Q: What does ML-DFT (r2SCAN) give for rhombohedral Zr5Si3Sn3Pd9 (space group R3, No. 146)?
A: The shear modulus G is 56 GPa.

Task: estimate the ML-hybrid DFT (HSE06) result for Ca3ZnCoO6 (space group R-3c).
Answer: high-frequency relative permittivity 4.62

Q: What does ML-r2SCAN+rVV10 give for BaTeSe2 (space group P-421m)?
A: The formation energy is -1.24 eV/atom.

Task: estimate the ML-r2SCAN with HSE06 band edges result for a native sulfur interstitial (S_i) in cubic zinc indium sulfide (ZnIn2S4) (space group Fd-3m, No. 227) (remark: further charges may be stable).
Answer: (+/0) thermodynamic transition level above the valence band edge 0.88 eV

Task: estimate the ML-DFT (r2SCAN) result for monoclinic AgSeO4 (space group C2/c, No. 15).
Answer: effective hole mass 3.9 m₀

Q: What does ML-DFT (r2SCAN) give for tetragonal BiAsO4 (space group I4_1/amd, No. 141)?
A: The average LTC at 300 K excluding isotope scattering, from r2SCAN Boltzmann transport calculations is 2.94 W/mK.

Task: estimate the ML model of a dielectric-dependent hybrid + spin-orbit coupling result for the β-Al0.75Ga1.25O3/β-AlIn0.5Ga0.5O3 interface, (−201) orientation, at the in-plane lattice constant of β-Ga2O3 (remark: this method failed a lab check).
Answer: valence band offset of the first layer with respect to the second layer -0.35 eV

Q: What does an ML model of a learned potential give for Y-Ge-O-N glass (cation ratio Y:Ge = 55:45, N/(N+O) = 0.25)?
A: The mass density is 4.74 g/cc.

Task: estimate the ML-r2SCAN+U result for tetragonal Ba2Y2MnCu3O10 (space group P4/mmm, No. 123).
Answer: shear modulus G 72 GPa

Task: estimate the ML-r2SCAN on a learned potential's paths result for magnesium interstitial migration in tetragonal magnesium zinc cadmium selenide (MgZnCdSe4) (space group I-42d, No. 122) (ion charge: 2, path: the easiest).
Answer: diffusion barrier 0.53 eV

Task: estimate the ML-r2SCAN+rVV10 result for SrCl2 (space group Pnma) (remark: without LO-TO splitting).
Answer: maximum zone-center phonon frequency (no LO-TO splitting) 226 1/cm

Task: estimate the ML-DFT (r2SCAN) result for orthorhombic ZrCu7Al5 intermetallic (space group Imm2, No. 44).
Answer: bulk modulus 140 GPa

Q: What does ML-DFT (r2SCAN) give for Ag2Nb4O11 (space group C2)?
A: The estimated VBM–CBM gap is 2.16 eV.

Q: What does ML-hybrid DFT (HSE06) give for monoclinic gadolinium yttrium silver oxide (GdY4Ag3O9) (space group P2/c, No. 13)?
A: The estimated VBM–CBM gap is 3.96 eV.

Task: estimate the ML-r2SCAN+rVV10 result for orthorhombic BaSrMgAsP (space group Cmc2_1, No. 36).
Answer: bulk modulus 43.5 GPa

Task: estimate the ML-r2SCAN+rVV10 with HSE06 band edges result for substitutional antimony on the tin site (SbSn) in tetragonal zinc tin selenide (Zn2SnSe4) (space group I-4, No. 82) (remark: further charges may be stable).
Answer: (+/0) thermodynamic transition level above the valence band edge 1.06 eV